Estimated by a model fitted to DFT

a film of Fm-3m Ir(100) on I-4 ZnGa2Se4(100) was studied in surrogate r2SCAN+rVV10 (remark: this method failed a lab check: work of separation), where its W_sep equals 2.6 J/m2.
P63/mmc Zr2InN(0001) on Pm-3m SrHg(100) was studied in surrogate r2SCAN+rVV10, where its W_sep equals 2.5 J/m2.
Within surrogate r2SCAN+rVV10, a film of R-3m Ca2PI(0001) on Fm-3m SrS(100) is found to have a W_sep of 0.2 J/m2.
a film of Fm-3m NaF(100) on Fm-3m SrSe(100) was studied in surrogate r2SCAN+rVV10, where its W_sep equals 0.5 J/m2.